ML-hybrid DFT (HSE06) gives a N vacancy (V_N) in cubic Sn₃N₄ in I-43d (remark: further charges may be stable) a charge-state transition level (0/+1) referenced to the VBM of 1.38 eV. ML-DD-RSH-CAM predicts that N incorporated on the O sublattice (N_O) in tetragonal double perovskite Sr₂GaSbO₆ (remark: further charges may be stable) has a charge-state transition level (0/+1) referenced to the VBM of 2.33 eV. ML-r²SCAN+rVV10 with HSE06 band edges gives Mn incorporated on the Si sublattice (Mn_Si) in monoclinic SiSeS in C2/m (remark: further charges may be stable) a charge-state transition level (0/+1) referenced to the VBM of 0.24 eV. ML-hybrid DFT (HSE06) predicts that F vacancy in GaF3 in Cmcm (remark: further charges may be stable) has a charge-state transition level (0/+1) referenced to the VBM of 6.10 eV. ML-hybrid DFT (HSE06) predicts that Te incorporated on the F sublattice (Te_F) in rhombohedral SrNiF₆ in R-3m (remark: further charges may be stable) has a charge-state transition level (0/+1) referenced to the VBM of 2.38 eV. ML-r²SCAN with HSE06 band edges predicts that Li incorporated on the Mg sublattice (Li_Mg) in tetragonal MgTeO₄ in I4cm (remark: further charges may be stable) has a charge-state transition level (0/+1) referenced to the VBM of 0.40 eV. ML-hybrid DFT (HSE06) predicts that Mg incorporated on the Cd sublattice (Mg_Cd) in cubic CdZn₃Te₄ in P-43m (remark: further charges may be stable) has a charge-state transition level (0/+1) referenced to the VBM of 0.01 eV. ML-r²SCAN with HSE06 band edges gives Mn replacing Y in Y3CuGeSe7 in P63, hexagonal (remark: further charges may be stable) a charge-state transition level (0/+1) referenced to the VBM of 0.24 eV.